Machine-learning estimates, not calculations

formula	symmetry	case	method	remark	result
Si	Fd-3m	In_i in the -1 charge state, diamond-cubic	ML-estimated r2SCAN	-	rate-limiting migration barrier 1.16 eV
θ-Al2O3	-	complex of substitutional Nb on the Al site and an interstitial Be atom at nearest-neighbour separation	ML-HSE06	-	stabilization energy of the pair in Nb_Al(0) + Be_i(+1) → Nb_Al–Be_i(+1) 1.22 eV
monoclinic ZrO2	-	Ba occupying one Zr site directly beside the Ni interstitial	ML-predicted HSE06	shallow levels aren't counted	-1/-2 charge-state transition energy above the VBM 3.56 eV
litharge-type SnO	-	Cl_O-W_Sn complex	ML-estimated HSE06	-	pair binding energy at total charge +3 -0.59 eV
SiC	-	N on the C site paired with a C vacancy in the 0 charge state, 4H	estimated HSE06	-	migration barrier 3.69 eV
wurtzite ZnO	-	first-neighbour pair formed by a single Sn atom replacing Zn and the As_Zn substitutional defect	surrogate HSE06	-	binding energy associated with As_Zn(+1) + Sn_Zn(+2) → As_Zn–Sn_Zn(+3) -0.61 eV
orthorhombic Si2N2O	-	N on O's site next to a vacancy of N	ML-HSE06	shallow levels aren't counted	transition level above valence band (+2/+1) 1 eV
zinc-blende AlAs	-	F on the As sublattice immediately neighbouring one Ca atom in place of a host Al atom	ML-estimated HSE06	-	binding energy with pair and constituents neutral 2.51 eV
InGaAs2	P-4m2	Ni_int, q = +2, ordered zinc-blende	ML-predicted r2SCAN	-	activation energy for migration 0.6 eV
m-HfO2	-	Li_Hf-Nb_Hf complex	ML-HSE06	-	binding energy evaluated at the host's own trapped hole's level -0.34 eV
wurtzite AlN	-	Fe in place of one Al atom next to a N_i interstitial	estimated HSE06	-	binding energy when E_F lies at the valence band's top 0.11 eV
rutile SnO2	-	P occupying one Sn site directly beside the Si_Sn substitutional defect	estimated HSE06	shallow levels aren't counted	transition level below conduction band (+2/+1) 2.34 eV
rock-salt MgO	-	Ga atom at an interstitial site in charge state -1	ML-estimated r2SCAN	-	long-range migration barrier 0.86 eV
α-quartz SiO2	P3221	complex of interstitial Be and Mg on the Si sublattice at nearest-neighbour separation	estimated HSE06	-	reaction energy gain for Mg_Si(-1) + Be_i(+2) → Mg_Si–Be_i(+1) 3.82 eV
cubic Sc2O3	Ia-3	C replacing an O atom paired with Sr substituting for Sc	ML-estimated HSE06	-	pair binding energy at total charge +3 1.58 eV
quartz-type GeO2	-	N replacing an O atom next to an extra, interstitial Na atom	ML-estimated HSE06	shallow levels aren't counted	energy of the +2/+1 transition above the valence band top 0.36 eV
wurtzite GaN	-	C at a site normally held by Ga immediately neighbouring I on the N sublattice	estimated HSE06	shallow levels aren't counted	+3/+1 ionization level above the VBM 2.13 eV
HfZrO4	Pc	interstitial F atom immediately neighbouring the F-on-O substitution, an ordered alloy	surrogate HSE06	shallow levels aren't counted	thermodynamic +2/+1 level above the valence band 0.55 eV
cubic BN	-	zinc atom occupying a boron site beside scandium replacing a boron atom	estimated HSE06	shallow levels aren't counted	thermodynamic +1/0 level above the valence band 0.38 eV
2H-WSe2	-	complex of Li in place of one W atom and Ta replacing a W atom	surrogate HSE06	-	energy lowering upon pairing, Li_W(0) + Ta_W(-1) → Li_W–Ta_W(-1) 0.35 eV
hexagonal La2O3	P-3m1	complex of substitutional C on the O sublattice and a Cl_i interstitial	ML-estimated HSE06	shallow levels aren't counted	transition level above valence band (-1/-3) 3.9 eV
InGaZnO4	P2/m	complex of an extra O atom between lattice sites and one Zr atom in place of a host In atom at nearest-neighbour separation, an ordered alloy	ML-estimated HSE06	-	neutral complex dissociation energy 0.67 eV
bulk 2H-WS2	-	nearest-neighbor pair of substitutional niobium on the tungsten sublattice and aluminum in place of one tungsten atom	ML-estimated HSE06	-	equilibrium binding energy at mid-gap -0.79 eV
cubic CaF2	-	substitutional Sr on the Ca site adjacent to the Cd-on-Ca substitution	ML-HSE06	shallow levels aren't counted	ε(+1/0) measured down from the conduction band edge 8.24 eV
zinc-blende GaAs	F-43m	F interstitial with one Be atom in place of a host Ga atom as its nearest neighbour	ML-estimated HSE06	-	charge-conserving binding energy for Be_Ga(-1) + F_i(+1) → Be_Ga–F_i(0) 0.7 eV
GaSb	F-43m	Hf migration by the vacancy mechanism, zinc-blende, on Ga's site, paired with a vacancy of Ga, charge -4	ML-predicted r2SCAN	-	hopping barrier for long-range diffusion 2.02 eV
anatase TiO2	I41/amd	Nb on Ti's site next to W on Ti's site	surrogate HSE06	-	energy released by the reaction Nb_Ti(+1) + W_Ti(+1) → Nb_Ti–W_Ti(+2) -0.09 eV
beta-Si3N4	P63/m	I on N's site next to Ti on Si's site	estimated HSE06	-	binding energy (positive if they attract) (between neutral defects) 1.92 eV
β-Ga2O3	C2/m	one F atom in place of a host O atom as a nearest neighbour of an interstitial Ga atom	ML-estimated HSE06	-	binding energy at E_F = mid-gap -1.16 eV
tetragonal SrTiO3	-	substitutional Si on the Sr site as a nearest neighbour of Mg occupying one Ti site	ML-HSE06	shallow levels aren't counted	+2/0 level below the conduction band minimum 2.59 eV
3C-GaP	-	Mo occupying one Ga site directly beside Hf at a site normally held by Ga	ML-estimated HSE06	-	pair binding energy for a Fermi level at the conduction band's bottom 0.56 eV
zinc-blende BAs	-	As in place of one B atom paired with O at an As site	ML-estimated HSE06	-	binding energy for E_F pinned at mid-gap 2.49 eV